Machine-learning estimates, not calculations

Crystal & Space group & Case & Method & Remark & Result \\
\hline
monoclinic HfO2 & - & boron replacing a hafnium atom next to substitutional tellurium on the oxygen sublattice & surrogate HSE06 & shallow levels aren't counted & transition level below conduction band (+3/+1) 3.76 eV \\
β-SiC & - & In occupying one C site in the first coordination shell of a single Ge atom replacing Si & ML-HSE06 & - & binding energy at E_F = the conduction band's bottom -0.13 eV \\
ZrO2 & P21/c & Al hopping via vacancies, monoclinic, on Zr's site, paired with a vacancy of Zr, charge -5 & ML-predicted r2SCAN & - & hopping barrier for long-range diffusion 2.22 eV \\